Estimates, from a fitted model

For each compound: ML-estimated linear thermal expansion coefficient [10⁻⁶ K⁻¹]; ML-estimated bulk modulus [GPa]
Cs0.5Rb0.5O1.87 34.8 19.0
Cr5SiPd2 12.4 170
TeAgSn2 19.3 50